All results below come from a machine-learned surrogate that estimates what the named method would give; none is a calculation or measurement. Some random noise has been added.

For a single Na interstitial held at a monovacancy with one Bi substituted in its first shell in silicon, the trapping energy (energy released when the neutral cluster binds one more neutral interstitial) expected from ML-estimated HSE06 is 1.8 eV.
Question: For the As2BiV complex in Ge (remark: all defects neutral), what is the total vacancy-dopant binding energy in ML-estimated HSE06? Answer: 4.53 eV.
Within the ML-estimated HSE06 approximation, the interstitial trapping energy (energy before capture minus energy after, neutral charge states throughout) for interstitial W held at a cluster of one Te substituted next to a vacancy in Ge takes the value about 2.7 eV.
For an extra O atom between lattice sites trapped by a complex of one vacancy and four B on adjoining lattice sites in silicon, ML-estimated HSE06 gives the attachment energy (one extra neutral interstitial joining a neutral cluster, positive if bound) as 1.8 eV.
Based on ML-estimated HSE06, the binding energy for a substitutional F atom directly beside N at an interstitial site in germanium (remark: all defects neutral) is estimated at 2.7 eV.
Property: pair binding energy (energy of the isolated neutral defects minus that of the neutral pair); system: SiGe, ordered as zinc blende (the real alloy is random) with H at a site normally held by Ge sitting right next to Mg occupying one Ge site; ML-estimated HSE06 value: 1.9 eV.
Result for the N_i defect added to a complex of one vacancy and one As on adjoining lattice sites in germanium, ML-estimated HSE06 level, interstitial detachment energy (cost of moving the added interstitial far from the cluster, all species neutral): 2.87 eV.
